Values estimated by a neural network for possibly hypothetical materials

Formula & Functional & Remark & Result \\
\hline
interface of Ga$_{0.4375}$In$_{0.5625}$As with In$_{0.8125}$Al$_{0.0625}$Ga$_{0.125}$As$_{0.9375}$Sb$_{0.0625}$, (001) orientation, at the in-plane lattice constant of In$_{0.125}$Al$_{0.875}$Sb & ML-HSE06 + SOC & this method failed a lab check & ΔE$_{v}$ (In$_{0.5625}$Ga$_{0.4375}$As relative to In$_{0.8125}$Al$_{0.0625}$Ga$_{0.125}$As$_{0.9375}$Sb$_{0.0625}$) 0.08 eV \\
In0.375Al0.375Ga0.25As/MgSe on GaSb(001) & ML-HSE06 + SOC & this method failed a lab check & ΔE$_{v}$ (In$_{0.375}$Al$_{0.375}$Ga$_{0.25}$As relative to MgSe) 1.70 eV \\
interface of InAs with Zn$_{0.6875}$Cd$_{0.3125}$Se$_{0.8125}$Te$_{0.1875}$, (110) orientation, at the in-plane lattice constant of In$_{0.9375}$Ga$_{0.0625}$P & ML-HSE06 + SOC & this method failed a lab check & ΔE$_{v}$ (InAs relative to Zn$_{0.6875}$Cd$_{0.3125}$Se$_{0.8125}$Te$_{0.1875}$) 0.85 eV \\
interface of Zn$_{0.625}$Cd$_{0.375}$S$_{0.375}$Te$_{0.625}$ with Ga$_{0.5}$In$_{0.5}$P, (001) orientation, at the in-plane lattice constant of InP & ML-HSE06 + SOC & this method failed a lab check & ΔE$_{v}$ (Zn$_{0.625}$Cd$_{0.375}$S$_{0.375}$Te$_{0.625}$ relative to In$_{0.5}$Ga$_{0.5}$P) 0.08 eV \\
In0.375Al0.625P0.9375Sb0.0625/In0.3125Al0.6875As0.75P0.25 on GaAs(110) & ML-HSE06 + SOC & this method failed a lab check & ΔE$_{v}$ (In$_{0.375}$Al$_{0.625}$P$_{0.9375}$Sb$_{0.0625}$ relative to In$_{0.3125}$Al$_{0.6875}$As$_{0.75}$P$_{0.25}$) -0.19 eV \\
interface of In$_{0.25}$Ga$_{0.75}$As$_{0.3125}$Sb$_{0.6875}$ with InSb$_{0.5}$As$_{0.5}$, (001) orientation, at the in-plane lattice constant of InAs & ML-HSE06 + SOC & this method failed a lab check & ΔE$_{v}$ (In$_{0.25}$Ga$_{0.75}$As$_{0.3125}$Sb$_{0.6875}$ relative to InAs$_{0.5}$Sb$_{0.5}$) -0.01 eV \\
interface of GaSb$_{0.6875}$As$_{0.3125}$ with AlAs, (001) orientation, at the in-plane lattice constant of InP & ML-HSE06 + SOC & this method failed a lab check & ΔE$_{v}$ (GaAs$_{0.3125}$Sb$_{0.6875}$ relative to AlAs) 1.03 eV \\
interface of In$_{0.25}$Al$_{0.125}$Ga$_{0.625}$As with AlP, (001) orientation, at the in-plane lattice constant of GaAs & ML-HSE06 + SOC & this method failed a lab check & ΔE$_{v}$ (In$_{0.25}$Al$_{0.125}$Ga$_{0.625}$As relative to AlP) 0.95 eV \\